* bilayer ZrTe: ML-r2SCAN+rVV10 (remark: this method failed a lab check) W_sep 0.493 J m⁻²
* bilayer InP2S4Cl: ML-r2SCAN+rVV10 (remark: this method failed a lab check) W_sep 0.243 J m⁻²
* BL WNi2S2: ML-r2SCAN+rVV10 (remark: this method failed a lab check) W_sep 0.396 J m⁻²
* bilayer SiAs2: ML-r2SCAN+rVV10 (remark: this method failed a lab check) W_sep 0.291 J m⁻²
* BL VGeTe3: ML-r2SCAN+rVV10 (remark: this method failed a lab check) W_sep 0.299 J m⁻²
* bilayer Ge5Se2I6: ML-r2SCAN+rVV10 (remark: this method failed a lab check) W_sep 0.246 J m⁻²
* BL Nb2AgSe4: ML-r2SCAN+rVV10 (remark: this method failed a lab check) W_sep 0.413 J m⁻²
* bilayer SnPO3F: ML-r2SCAN+rVV10 (remark: this method failed a lab check) W_sep 0.312 J m⁻²
* BL ThNBr: ML-r2SCAN+rVV10 (remark: this method failed a lab check) W_sep 0.368 J m⁻²
* BL ReSeTe: ML-r2SCAN+rVV10 (remark: this method failed a lab check) W_sep 0.336 J m⁻²
* BL TaCoTe4: ML-r2SCAN+rVV10 (remark: this method failed a lab check) W_sep 0.357 J m⁻²
* BL GeNbS4: ML-r2SCAN+rVV10 (remark: this method failed a lab check) W_sep 0.310 J m⁻²